Learned estimates of DFT results for materials that may not exist

Calculations on tetragonal AlGaZrSi in I-4m2 with ML-DFT (r2SCAN) yield a shear modulus μ of 72 GPa.